# Approximate values from a learned model for known or invented materials

compound, space group, theory, n(0)
triclinic Nb2 O11 Rh2 Y2, P1, ML-r²SCAN shifted to the HSE06 gap, 2.4
orthorhombic C1 O3 Yb1, Pmmn, ML-r²SCAN shifted to the HSE06 gap, 1.9
tetragonal B1 Cs1 Na2 O3, P4_122, ML-r²SCAN+rVV10 shifted to the HSE06 gap, 1.6
Se15H15NO2, P-1, ML-r²SCAN+rVV10 shifted to the HSE06 gap, 2.3
orthorhombic Hg1 K1 P3 S9, P2_12_12_1, ML-r²SCAN shifted to the HSE06 gap, 2.3
tetragonal Be1 Mg1 S2, I-42d, ML-r²SCAN shifted to the HSE06 gap, 2.1
tetragonal Ca2 F7 K2 Rb1, I4/mmm, ML-r²SCAN shifted to the HSE06 gap, 1.41
monoclinic Bi2 Te6 Tl3 Y1, C2/m, ML-r²SCAN shifted to the HSE06 gap + SOC, 4.4
rhombohedral Cr1 Cu1 F6, R-3, ML-r²SCAN+U shifted to the HSE06 gap, 2.3
monoclinic Br10 Cu3 Gd1 Tl2, P2_1/c, ML-r²SCAN+rVV10 shifted to the HSE06 gap, 2.1
K3H9Se2O4, Cmc21, ML-r²SCAN+rVV10 shifted to the HSE06 gap, 1.7
orthorhombic Cd1 Cl5 Cs2 Na1, Cmc2_1, ML-r²SCAN+rVV10 shifted to the HSE06 gap, 1.7
orthorhombic Eu1 O4 P1 Tl1, Pnma, ML-r²SCAN shifted to the HSE06 gap, 1.9
YHfSbO6, P-31c, ML-r²SCAN shifted to the HSE06 gap, 1.9
orthorhombic H1 In1 Se1, Cmc2_1, ML-r²SCAN shifted to the HSE06 gap, 2.5
monoclinic F3 Mo1 O1, Cm, ML-r²SCAN+U shifted to the HSE06 gap, 2.2
orthorhombic Ga1 La1 Se3, Imma, ML-r²SCAN shifted to the HSE06 gap, 2.9
tetragonal Ba1 Ce1 F8 Li2, I-4, ML-r²SCAN shifted to the HSE06 gap, 1.57
trigonal Br8 Cl9 F1 Np3 Tl1, P321, ML-r²SCAN+rVV10 shifted to the HSE06 gap, 2.0
cubic Br6 Na2 Sn1, Fm-3m, ML-r²SCAN+rVV10 shifted to the HSE06 gap, 1.9
BaSiN2, Pna21, ML-r²SCAN shifted to the HSE06 gap, 2.2
monoclinic Cu1 O6 Se2 Tl2, C2/m, ML-r²SCAN+rVV10 shifted to the HSE06 gap, 2.1
rhombohedral Li1 Lu1 S2, R-3m, ML-r²SCAN shifted to the HSE06 gap, 2.3
PbSi2O6, C2/m, ML-r²SCAN shifted to the HSE06 gap, 2.0
triclinic Al3 Ga1 S7 Zr1, P1, ML-r²SCAN shifted to the HSE06 gap, 2.4
orthorhombic Cs2 Cu1 Li7 N4, Imm2, ML-r²SCAN shifted to the HSE06 gap, 2.3
trigonal Cl6 In1 Pa1 Tl1, P-31c, ML-r²SCAN+rVV10 shifted to the HSE06 gap, 1.8
rhombohedral Ca2 I6 Pb1, R-3, ML-r²SCAN+U+rVV10 shifted to the HSE06 gap, 2.1
monoclinic F3 Li1 O14 S1 Y8, Cm, ML-r²SCAN shifted to the HSE06 gap, 1.8
monoclinic C12H8N2O7S, Cc, ML-r²SCAN+rVV10 shifted to the HSE06 gap, 1.8
triclinic As1 Bi1 Ca1 Cl1 I1 O4, P-1, ML-r²SCAN+rVV10 shifted to the HSE06 gap, 2.0
Tl2GaUBr8, P2/m, ML-r²SCAN+U shifted to the HSE06 gap, 2.0